# Output of a DFT surrogate for possibly hypothetical materials

formula & functional & remark & result \\
\hline
Ge18Si21Sb33Se28 glass & ML-r2SCAN with HSE06's shift & a learned potential made the glass; this method failed a lab check & estimated Tauc band gap 0.6 eV \\
Bi18Zn12Si17Te53 glass & ML-r2SCAN+rVV10 & a learned potential made the glass & Young's modulus 23 GPa \\